Neural-network predictions for materials that may not exist

Q: What does ML-HSE06 give for Y0.61Si0.39O0.901N0.529 glass (remark: a learned potential made the glass)?
A: The estimated gap with tail states is 4.0 eV.

Q: What does ML-HSE06 + SOC give for Al0.25Ga0.75N/In0.0625Ga0.9375N on GaN(0001) (remark: this method failed a lab check)?
A: The hole barrier from the first layer into the second is -0.3 eV.